crystal  space group  case  method  surface energy [J m-2]
(010)-oriented CaSc6TiCr4 surface  Pbcm, #57  -  ML-DFT (LDA)  1.24
Li6O(PO4)Br  F-43m  (110) surface  ML-DFT (r2SCAN)  0.61
(100)-oriented Ba5Ga2Ge surface  I4/mcm, #140  -  ML-DFT (r2SCAN)  0.45
(010)-oriented LiBiO2 surface  Pna21, #33  -  ML-DFT (r2SCAN)  0.33
(01-18)-oriented CoPd3S surface  R-3c, #167  -  ML-r²SCAN+rVV10  1.34
(31-3)-oriented Au3Hg7 surface  C2/m, #12  -  ML-DFT (r2SCAN)  0.32
Rh7Ir2  P-31m  (21-30) surface  ML-DFT (r2SCAN)  2.76
strontium zirconium selenide (SrZrSe3)  Pnma, #62  (100) surface  ML-r²SCAN+rVV10  0.63
(11-1)-oriented Cs2Sr6AgN3F11 surface  P21/c, #14  -  ML-DFT (r2SCAN)  0.39
(100)-oriented Sc3Pt4Al surface  Pmma, #51  -  ML-DFT (r2SCAN)  1.39
(101)-oriented RbCrMo2O8 surface  Cc, #9  -  ML-r²SCAN+U  0.47
ZrIr6Si4  P-6m2  (10-14) surface  ML-DFT (r2SCAN)  2.20